Within ML-HSE06+SOC, the aluminum arsenide/Al₀.₇₅Ga₀.₂₅As₀.₈₇₅P₀.₁₂₅ heterojunction (substrate: GaAs(001)) (remark: this method failed a lab check) is found to have a conduction band discontinuity ΔEc (positive if higher in the second layer) of 0.1 eV.